formula  space group  theory  spin polarisation at Fermi level [%]
YNi2In5  Immm  ML-r2SCAN meta-GGA  -2